Within ML-r2SCAN with HSE06 band edges, a TiZn₃ contact on Si(001), with segregated Te (remark: this method failed a lab check) is found to have an electron barrier of 0.3 eV.

Within ML-r2SCAN with HSE06 band edges, IrGa on 6H-SiC(000-1) (remark: this method failed a lab check) is found to have an electron barrier of 1.1 eV.

a Na contact on β-Ga₂O₃(001) was studied in ML-r2SCAN with HSE06 band edges (remark: this method failed a lab check), where its electron barrier equals 0.1 eV.

Within ML-r2SCAN with HSE06 band edges, a ZrZn contact on GaN(0001) (remark: this method failed a lab check) is found to have an electron barrier of 0.7 eV.